Machine-learning estimates, not calculations

Interstitial N next to interstitial Na in α-quartz SiO2 was studied in ML-HSE06 (remark: shallow levels aren't counted), where its E(+3/+2) − E_VBM equals 0.24 eV. Within ML-predicted HSE06, the first-neighbour pair formed by a vacancy on the N sublattice and one Si atom in place of a host Ga atom in wurtzite GaN (space group P63mc) is found to have a pair binding energy at total charge 0 of 0.29 eV.